Properties predicted by machine learning for materials that may not exist

## BeTbGe in P63/mmc, #194, (10-11) face
ML-r²SCAN results
surface energy: 1.66 J/m²

## Ga5Ir2Sr in Immm, #71, (100) face
ML-r²SCAN results
surface energy: 1.12 J/m²

## Ti2HgCaO6 in I-42m, #121, (001) face
ML-r²SCAN results
surface energy: 0.99 J/m²

## Bi2Sc2YTe in P63/mmc, #194, (30-31) face
ML-PBEsol results
surface energy: 0.81 J/m²

## Bi2Ge3S6 in C2/m, #12, (100) face
ML-r²SCAN results
surface energy: 0.10 J/m²

## CrWF6 in R-3, #148, (0001) face
ML-r²SCAN+U results
surface energy: 1.19 J/m²

## AlTc3Ti2W in P4/mmm, #123, (110) face
ML-PBEsol results
surface energy: 2.80 J/m²

## Ho2ScHfRe6Ru2 in P3m1, (10-12) surface
ML-r²SCAN results
surface energy: 2.62 J/m²

## GeAsBi3 in P21/m, (30-1) surface
ML-r²SCAN+rVV10 results
surface energy: 0.36 J/m²

## Ir2Ta9S6 in P-62m, (10-12) surface
ML-r²SCAN results
surface energy: 1.32 J/m²

## BiInK2 in P21/c, #14, (100) face
ML-r²SCAN+rVV10 results
surface energy: 0.28 J/m²

## Al3Mo4Ti2C3 in C2/c, #15, (100) face
ML-r²SCAN results
surface energy: 2.27 J/m²